Machine-learning estimates, not calculations

Within ML-predicted r2SCAN+rVV10, a film of hexagonal Ta2GaC(0001) on tetragonal WB(001) is found to have a work of separation of 5.78 J/m².
Within ML-predicted r2SCAN+rVV10, a film of Pb(111) on BaF2(110) (fluorite type) (remark: this method failed a lab check: a work of adhesion's change between two substrates) is found to have a work of separation of 0.28 J/m².
Within ML-predicted r2SCAN+rVV10, a film of tetragonal MnIr(110) on α-Ti3AlC2(0001) is found to have a work of separation of 4.93 J/m².
a film of tetragonal Ni2B(101) on tetragonal Mn2Au(110) was studied in ML-predicted r2SCAN+rVV10, where its work of separation equals 3.28 J/m².
Within ML-predicted r2SCAN+rVV10, a film of AlB2-type YSi2(11-20) on trigonal MgBr2(0001) (remark: this method failed a lab check: work of separation) is found to have a work of separation of 0.25 J/m².
Within ML-predicted r2SCAN+rVV10, a film of orthorhombic YGe3(010) on cubic AlP(100) (remark: this method failed a lab check: work of separation) is found to have a work of separation of 2.48 J/m².
I4/mmm In(101) on P4mm BaTiO3(100) was studied in ML-predicted r2SCAN+rVV10 (remark: this method failed a lab check: work of separation), where its work of separation equals 0.73 J/m².
Within ML-predicted r2SCAN+rVV10, a film of tetragonal KAlF4(102) on SnSe(100) [Pnma] is found to have a work of separation of 0.2 J/m².
Within ML-predicted r2SCAN+rVV10, a film of cubic HfN(100) on monoclinic ZrO2(111) (remark: this method failed a lab check: work of separation) is found to have a work of separation of 1.88 J/m².
a film of cubic BaSnO3(100) on tetragonal ZnGeAs2(100) was studied in ML-predicted r2SCAN+rVV10, where its work of separation equals 1.23 J/m².
Within ML-predicted r2SCAN+rVV10, a film of monoclinic TaSe3(001) on CaFe2O4-type SrY2O4(001) (remark: this method failed a lab check: work of separation) is found to have a work of separation of 1.09 J/m².
Within ML-predicted r2SCAN+rVV10, a film of hexagonal Mg(0001) on cubic LiI(111) (remark: this method failed a lab check: work of separation) is found to have a work of separation of 0.24 J/m².
Within ML-predicted r2SCAN+rVV10, a film of orthorhombic Ta3S2(010) on orthorhombic CaNb2O4(010) (remark: this method failed a lab check: work of separation) is found to have a work of separation of 1.05 J/m².
Within ML-predicted r2SCAN+rVV10, a film of orthorhombic RbO(001) on orthorhombic MgTe2O5(110) is found to have a work of separation of 0.5 J/m².
I4/mcm Hf2Ge(112) on P63/mmc Nb2AlC(0001) was studied in ML-predicted r2SCAN+rVV10, where its work of separation equals 4.4 J/m².
a film of TaN(10-11) [P-6m2] on β-K2SO4(001) was studied in ML-predicted r2SCAN+rVV10 (remark: this method failed a lab check: work of separation), where its work of separation equals 0.87 J/m².
Within ML-predicted r2SCAN+rVV10, Na(110) on GeO2(100) (rutile structure) (remark: this method failed a lab check: a work of adhesion's change between two substrates) is found to have a work of separation of 1.43 J/m².
a film of cubic InAs(100) on PbFCl-type CaHBr(001) was studied in ML-predicted r2SCAN+rVV10, where its work of separation equals 0.19 J/m².
a film of CsCl-type NdZn(100) on cubic LaRh2(100) was studied in ML-predicted r2SCAN+rVV10, where its work of separation equals 3.26 J/m².
Fm-3m ThN(100) on Pm-3m CoGa(110) was studied in ML-predicted r2SCAN+rVV10, where its work of separation equals 2.36 J/m².
P63/mmc CuS(0001) on Fm-3m Al(110) was studied in ML-predicted r2SCAN+rVV10, where its work of separation equals 1.63 J/m².
Within ML-predicted r2SCAN+rVV10, P6/mmm TaB2(10-12) on P-6m2 GaSe(0001) (remark: this method failed a lab check: work of separation) is found to have a work of separation of 0.85 J/m².
a film of bcc Nb(111) on tetragonal BiOBr(001) was studied in ML-predicted r2SCAN+rVV10 (remark: this method failed a lab check: work of separation), where its work of separation equals 0.93 J/m².
Within ML-predicted r2SCAN+rVV10, Fm-3m Rh(111) on Pm-3n Nb3Pt(111) is found to have a work of separation of 5.11 J/m².
Within ML-predicted r2SCAN+rVV10, a film of Ce(001) on PdSi(111) (MnP type) (remark: this method has passed no lab check, and failed one on pairs that react) is found to have a work of separation of 3.02 J/m².
a film of cubic ScAl3(100) on tetragonal Cu2ZnSnSe4(100) was studied in ML-predicted r2SCAN+rVV10 (remark: this method failed a lab check: work of separation), where its work of separation equals 1.74 J/m².
Within ML-predicted r2SCAN+rVV10, a film of orthorhombic YGe(001) on γ′-Cu3Al(001) is found to have a work of separation of 2.11 J/m².
a film of hexagonal WC(10-10) on rhombohedral KTbS2(0001) was studied in ML-predicted r2SCAN+rVV10 (remark: this method failed a lab check: work of separation), where its work of separation equals 0.42 J/m².
Within ML-predicted r2SCAN+rVV10, a film of rhombohedral Ti2O3(0001) on hexagonal Ti(0001) is found to have a work of separation of 3.63 J/m².
Hf(0001) on VN(001) (rock salt structure) was studied in ML-predicted r2SCAN+rVV10 (remark: this method has passed no lab check, and failed one on pairs that react), where its work of separation equals 3.77 J/m².
a film of tetragonal Y2BiO2(001) on tetragonal Cu2ZnGeSe4(001) was studied in ML-predicted r2SCAN+rVV10 (remark: this method failed a lab check: work of separation), where its work of separation equals 2.5 J/m².
Within ML-predicted r2SCAN+rVV10, a film of La(111) on Y2SiO5(001) (X2 oxyorthosilicate type) (remark: this method failed a lab check: a work of adhesion's change between two substrates) is found to have a work of separation of 1.39 J/m².